Rough figures, taken from calculations and perturbed at random.

In the case of vacancy-assisted diffusion of substitutional Si on Ru sites in hcp ruthenium, the Eb(sol–vac) (attraction positive) from approximate r²SCAN is 0.37 eV.
Method: approximate r²SCAN; property: E_seg per defect; structure: a Σ19(116) grain boundary in Cu with its roomy atom taken out; value: -0.1 eV.
The approximate r²SCAN+rVV10 with HSE06 band edges prediction for the valence band offset of MoTe2 with respect to ZrS2 of a ZrS2/MoTe2 heterobilayer (remark: unreliable, as it has next to no gap; this method failed a lab check: barrier for holes) is about 1.79 eV.
For the Em (3D) of W migration by the interstitial mechanism in CdTe (F-43m, zinc-blende, charge +1, unpaired electrons: 3) (remark: The search reached its limit of time before it had tried every likely hop, so a lower path is likelier than usual; If the spin changes on the way, to 5 unpaired electrons, the barrier in r2SCAN could be as low as 0.75 eV), approximate r²SCAN yields about 0.78 eV.
Approximate r²SCAN puts the energy to transfer the dopant from the GaAs interior to the interface for scandium substituted for gallium or indium at the interface between In0.5Ga0.5P and the GaAs(001) substrate (1.56×10¹⁴ cm⁻²) at -0.4 eV.
Note that the approximate r²SCAN+rVV10 with HSE06 band edges valence band offset of HfSe2 with respect to WSTe for a WSTe/HfSe2 heterobilayer (remark: unreliable, as it has next to no gap; this method failed a lab check: barrier for holes) is about -1.19 eV.
If approximate r²SCAN is used for As in W at 550 K, the resulting segregation energy at the most favourable site is about -2.3 eV.
Using approximate r²SCAN, we find that the work of adhesion Wad for rigid separation for a largely disordered NbTl/amorphous Al2O3 gate stack (remark: a learned potential made the glass) is 1.07 J m⁻².
Result for Ga on Si's site next to Hf on Si's site in alpha-quartz SiO2 (P3221) (remark: Ga_Si–Hf_Si(-1) is lower with its parts further apart), approximate HSE06 level, Eb (Fermi level in the middle of the gap, isolated defects minus complex): about -0.04 eV.
This section concerns a pair made of Ge replacing Si and C replacing N in beta-silicon nitride, whose Eb (neutral defects, isolated defects minus complex) in approximate HSE06 is about -0.10 eV.
Method: approximate r²SCAN; property: Em (3D); structure: vacancy-assisted diffusion of substitutional N on O sites in bixbyite scandium oxide (singly positive); value: 1.77 eV.
The value we adopt for the approximate r²SCAN Em (3D) of Cl migration by the interstitial mechanism in BAs (F-43m, zinc-blende, charge +1) is about 1.41 eV.
Note that the approximate HSE06 ε(+4/+2) − Ev for a pair made of Si replacing Zn and Si replacing Zn in wurtzite zinc oxide (remark: Si_Zn–Si_Zn(+4) may not be converged; at or just beyond a band edge in HSE06) is 2.16 eV.
